1. amorphous 67.5SiO₂·23.8Ta₂O₅·8.6Al₂O₃: ML-r²SCAN (remark: a learned potential made the glass) formation energy -2.9 eV/atom